Values estimated by a neural network (not simulated directly).

Cd6TeSe5 (Pmm2) | ML-r2SCAN+rVV10 | bulk modulus K: 50.9 GPa
Fe(110)/Sc2O3(110) stack | ML-r2SCAN+rVV10 with HSE06 band edges | n-type barrier height: 1.91 eV